1. NbZr₂Mo₅ (P1̄): ML-r2SCAN second-order elastic constant C12 142 GPa
2. Rb₄Ge₃Se₁₁BrNF₄ (P1̄): ML-r2SCAN+rVV10 second-order elastic constant C12 10 GPa
3. BaLaNiSe3 (Cmcm): ML-r2SCAN+rVV10 second-order elastic constant C12 33 GPa
4. AgCa₄ (I4/m): ML-r2SCAN second-order elastic constant C12 17 GPa
5. Sr₃Zr₂Y (Cmmm): ML-r2SCAN second-order elastic constant C12 13 GPa
6. Mg₂In₂B (P3̄): ML-r2SCAN second-order elastic constant C12 37 GPa
7. CaInGe (C2/m): ML-r2SCAN second-order elastic constant C12 36 GPa
8. PdIr6Ca (P4/mmm): ML-r2SCAN second-order elastic constant C12 187 GPa
9. Ti₅V₆Pd₈Pt₂ (P3m1): ML-r2SCAN second-order elastic constant C12 128 GPa
10. La4Cu3Au (Pmm2): ML-r2SCAN second-order elastic constant C12 47 GPa
11. BaYAuP (F4̄3m): ML-r2SCAN+rVV10 second-order elastic constant C12 42 GPa
12. Sc5BSe4 (I4/m): ML-r2SCAN second-order elastic constant C12 44 GPa
13. Ca2Sn2Pd6Pt3Rh (R3m): ML-r2SCAN second-order elastic constant C12 109 GPa
14. Ca₉In₄ (I4/m): ML-r2SCAN second-order elastic constant C12 23 GPa
15. Ba₇Te₂N₄ (Pm3̄m): ML-r2SCAN second-order elastic constant C12 26 GPa
16. ZnSiAsP (I2₁2₁2₁): ML-r2SCAN second-order elastic constant C12 56 GPa
17. WSi3Te2Se6 (P3m1): ML-r2SCAN+rVV10 second-order elastic constant C12 34 GPa
18. Zr₃In₆CuNiAg₃Rh₄ (P4mm): ML-r2SCAN second-order elastic constant C12 96 GPa
19. NbAl₇ (Fm3̄m): ML-r2SCAN second-order elastic constant C12 88 GPa
20. Na₄Li₂O (P4₁2₁2): ML-r2SCAN second-order elastic constant C12 12 GPa
21. Y₂Zn₄InNi₅ (P4/mbm): ML-r2SCAN second-order elastic constant C12 92 GPa
22. Ag3Zn2Ga3 (P-1): ML-r2SCAN second-order elastic constant C12 67 GPa
23. Ba₃CaLa₄Al₈Pd₁₆ (P6̄m2): ML-r2SCAN second-order elastic constant C12 61 GPa
24. Sc₂TaS₅ (P2/c): ML-r2SCAN second-order elastic constant C12 36 GPa